1. spinel HgIn2S4: ML-DFT (r2SCAN) predicted Eg 0.8 eV
2. AuLaSrSe3 (0 0 1) surface (#11): an ML model of the study of adsorption in HSE06 (starting from r2SCAN+rVV10's structures) ΔE_S* (HSE06) 0.2 eV